ML estimates for possibly hypothetical materials (not simulated directly)

Formula  Space group  Functional  Result
intermetallic Cu₆Zn  R3̄m, no. 166  ML-r2SCAN  plasma energy ħω_p 8.82 eV
Au₃Mn₁₂Mo₃Pd₄V₁₇  C2/m, no. 12  ML-r2SCAN  plasma energy ħω_p 2.25 eV
C₄Nb₂Sc₉Si₆  P4, no. 75  ML-r2SCAN  plasma energy ħω_p 1.90 eV
intermetallic Pd₁₂CuBi₃  P4/mmm, no. 123  ML-r2SCAN  plasma energy ħω_p 2.28 eV
Ca2ZrTaAs4  Immm  ML-r2SCAN  plasma energy ħω_p 3.47 eV
strontium aluminum silicide Sr₂AlSi₂  C2/m, no. 12  ML-r2SCAN  plasma energy ħω_p 2.30 eV
LuYCo2C2  P-4m2  ML-r²SCAN, from the Fermi surface  mean plasma energy ħω_p 2.09 eV
Ga₂IrRh₆Si₆  P4mm, no. 99  ML-r2SCAN  plasma energy ħω_p 4.12 eV
intermetallic Pt₂Cu₃Mg₃  Pmmm, no. 47  ML-r2SCAN  plasma energy ħω_p 6.22 eV
intermetallic MgPd₂Ga₅  Immm, no. 71  ML-r2SCAN  plasma energy ħω_p 5.76 eV
Y2TaSiNiGe3  Cm  ML-r2SCAN  plasma energy ħω_p 2.77 eV
AsP₂Y₃  P3̄m1, no. 164  ML-r2SCAN  plasma energy ħω_p 1.82 eV
thallium tin boride Tl₅Sn₅B₈  I4/mmm, no. 139  ML-r2SCAN  plasma energy ħω_p 4.04 eV
intermetallic Zr₃NbRu₂  P4/mmm, no. 123  ML-r2SCAN  plasma energy ħω_p 4.75 eV
intermetallic Y₃ScPt₁₂  P4/mmm, no. 123  ML-r2SCAN  plasma energy ħω_p 4.30 eV
cadmium tin antimonide Cd₂SnSb₂  I4cm, no. 108  ML-r²SCAN+rVV10  plasma energy ħω_p 1.96 eV